{"formula": "Cs4SrI6", "sg": "R-3c", "xc": "ML-DFT (r2SCAN)", "shear modulus μ [GPa]": 5.2}
{"formula": "CeRu2BeB5", "sg": "Imm2", "xc": "ML-hybrid DFT (HSE06)", "estimated electronic band gap [eV]": 0.00}
{"formula": "1L-Bi2Te3/Ir (111)", "xc": "ML-r2SCAN+rVV10 with HSE06 band edges", "remark": "this method failed a lab check", "electron Schottky barrier [eV]": -0.59}
{"formula": "(Zr,Li)O_x-inserted amorphous SiO2/HfO2 (inserted cations: 75% Zr, 25% Li)", "xc": "ML-DFT (r2SCAN)", "remark": "a learned potential made the glass; this method failed a lab check; the HfO2 is largely crystalline", "threshold-voltage change (ΔV_TH) [V]": -0.362}
{"formula": "film of PdAs2 on AlN (10-10)", "xc": "ML-r2SCAN with HSE06 band edges", "remark": "this method failed a lab check", "electron Schottky barrier [eV]": 2.83}
{"formula": "monolayer Sb2Te3 on NbC(100)", "xc": "ML-r2SCAN+rVV10 with HSE06 band edges", "remark": "this method failed a lab check", "electron Schottky barrier [eV]": -0.37}
{"formula": "Y4CuTe3", "sg": "P2/c", "case": "(10-1) facet", "xc": "ML-r2SCAN+rVV10", "WF [eV]": 3.35}
{"formula": "CaGa2Si2O8", "sg": "P-1", "xc": "ML-r2SCAN+rVV10", "formation energy from the elements [eV per atom]": -2.80}
{"formula": "YAlGe", "sg": "Pnma", "case": "(210) surface", "xc": "ML-DFT (r2SCAN)", "WF [eV]": 3.96}
{"formula": "a-La–Al–O–N (30.6 at.% La, 10.2 at.% Al, 55 at.% O and 4.1 at.% N)", "xc": "ML-DFT (r2SCAN)", "remark": "a learned potential made the glass", "static relative permittivity": 23.2}
{"formula": "Hf7O11N2", "sg": "P1", "case": "(001) facet, from the bulk band edges", "xc": "ML-DFT (r2SCAN)", "ionisation energy [eV]": 6.97}
{"formula": "Cs4Y2UB2S14", "sg": "Cc", "xc": "ML-r2SCAN+rVV10", "m_h [m0]": 12.3}
{"formula": "Zr3InC", "sg": "Pm-3m", "case": "(100) surface", "xc": "ML-DFT (r2SCAN)", "WF [eV]": 3.64}
{"formula": "ordered Ba2.5Ca0.5PaInO7", "sg": "Cmmm", "xc": "ML-DFT (r2SCAN)", "electron effective mass m* [m0]": 13.3}
{"formula": "Ba8MnSn3O4", "sg": "R3m", "case": "(10-11) facet", "xc": "ML-r2SCAN+rVV10", "WF [eV]": 2.29}
{"formula": "a-Nb18Al7.6Si3.2Zr2.8O68.4", "xc": "ML-r2SCAN+rVV10", "remark": "a learned potential made the glass", "density [g cm⁻³]": 4.03}
{"formula": "HfNp4Ti2Hg6S14", "sg": "P-1", "xc": "ML-hybrid DFT (HSE06)", "estimated electronic band gap [eV]": 0.14}
{"formula": "LiGaAs2O7", "sg": "C2", "case": "(10-1) facet, from the bulk band edges", "xc": "ML-hybrid DFT (HSE06)", "ionisation energy [eV]": 9.77}
{"formula": "BaAu2PtO4", "sg": "C2/c", "xc": "ML-hybrid DFT (HSE06)", "estimated electronic band gap [eV]": 1.74}
{"formula": "ScY7O12", "sg": "C2/c", "xc": "ML-DFT (r2SCAN)", "low-frequency dielectric constant": 13.4}
{"formula": "In0.375Al0.625As/Zn0.75Cd0.25S0.4375Se0.5625 on GaAs(001)", "xc": "ML-HSE06 + spin-orbit coupling", "remark": "this method failed a lab check", "ΔE_c (Zn0.75Cd0.25S0.4375Se0.5625 relative to In0.375Al0.625As) [eV]": -0.40}
{"formula": "NaCa2OsO6", "sg": "P21", "case": "(010) facet", "xc": "ML-DFT (r2SCAN)", "WF [eV]": 4.62}
{"formula": "film of Nb3Te on 4H-SiC (0001)", "xc": "ML-r2SCAN with HSE06 band edges", "remark": "this method failed a lab check", "electron Schottky barrier [eV]": 0.97}
{"formula": "ZnAs (010)/FeSe2 (101) junction", "xc": "ML-r2SCAN+rVV10 with HSE06 band edges", "ΔE_v (ZnAs relative to FeSe2) [eV]": 0.42}